Calculated results with some random noise added

Q: What does approximate HSE06 give for Sr replacing a Hf atom beside substitutional F on the O sublattice in polar orthorhombic HfO2 (remark: the host may rearrange around F_O–Sr_Hf(+1))?
A: The charge-conserving binding energy for F_O(+1) + Sr_Hf(0) → F_O–Sr_Hf(+1) is 0.55 eV.

Task: estimate the approximate HSE06 result for Sn on Si's site next to a vacancy of Si in quartz (SiO2) in P3221 (remark: Sn_Si–v_Si(-4) may not be converged; Sn_Si–v_Si can rearrange into a lower defect; v_Si(-4) may not be converged).
Answer: defect-pair binding energy for Sn_Si(0) + v_Si(-4) → Sn_Si–v_Si(-4) 1.91 eV

Task: estimate the approximate HSE06 result for the nearest-neighbour configuration of the P-on-C substitution and the Mg-on-Si substitution in 4H-SiC.
Answer: pair binding energy (Mg_Si(0) + P_C(+1) → Mg_Si–P_C(+1)) 0.37 eV

Q: What does approximate HSE06 give for a gallium vacancy beside substitutional silicon on the gallium sublattice in wurtzite GaN?
A: The binding energy (positive if they attract) (Si_Ga(+1) + v_Ga(-2) → Si_Ga–v_Ga(-1)) is 1.7 eV.